| crystal | symmetry | system | functional | remark | result |
|---|---|---|---|---|---|
| Y3Tl4Ag2ICl13 | P21/c | - | ML-r2SCAN+rVV10 | - | density-of-states mass of conduction electrons 3 m_e |
| La6Ag3Au | P4332 | - | ML-r2SCAN | - | imaginary part of the interband dielectric function at 0.75 eV 60 |
| La$_{2}$Rh$_{2}$Se | P4/mbm, #127 | - | ML-r2SCAN | - | ρ 8.2 g/cm3 |
| In$_{2}$ZrGa | Pmma, #51 | - | ML-r2SCAN | - | Poisson ratio 0.26 |
| ZnHg$_{3}$Ge$_{10}$Te$_{4}$S$_{12}$ | I-42m, #121 | - | ML-r2SCAN+rVV10 and r2SCAN | - | abs(d$_{h}$) 2.3 pC/N |
| La$_{4}$Se$_{4}$S$_{3}$ | Amm2, #38 | 300 K | ML-r2SCAN | - | thermal diffusivity due to phonons 1.8 mm²/s |
| Sr$_{2}$AlGaCo$_{3}$Cu$_{6}$ | Fm-3m, #225 | - | ML-r2SCAN | - | reflectivity (633 nm) 63 % |
| FeCu$_{3}$ | Pm-3m, #221 | neutral Fe vacancy, Fe-rich limit | ML-r2SCAN | - | unrelaxed defect formation energy 1.0 eV |
| Pd$_{3}$Au$_{4}$Hf$_{2}$ | Immm, #71 | - | ML-r2SCAN | - | width of the energy range where the principal components of Re ε differ in sign 0.00 eV |
| Mo$_{3}$WO$_{4}$F$_{16}$ | Ccce, #68 | - | ML-r2SCAN | - | reflectance in the transparent region below the gap 0.049 |
| In$_{3}$MgAlS$_{7}$ | P6$_{3}$, #173 | - | ML-r2SCAN | - | maximum longitudinal piezoelectric modulus e 0.5 C/m² |
| LiLa$_{2}$IrO$_{6}$ | C2/m, #12 | - | ML-r2SCAN and HSE06 | - | ω$_{LO}$,max 720 1/cm |
| Ca$_{4}$SnSe$_{2}$S$_{3}$ | R-3m, #166 | - | ML-r2SCAN+rVV10 | - | Debye temperature from the mean phonon frequency 321 K |
| CsRbCdCl$_{4}$ | I4mm, #107 | - | ML-r2SCAN+rVV10 shifted to the HSE06 gap | - | refractive index at 589 nm 1.7 |
| KSrRhF$_{6}$ | Imma, #74 | - | ML-r2SCAN | - | ρ 3.8 g/cm3 |
| SiC | F-43m | Co on Si's site | ML-r2SCAN with HSE06 band edges | further charges may be stable | E$_{CBM}$ - E(0/+) 1.0 eV |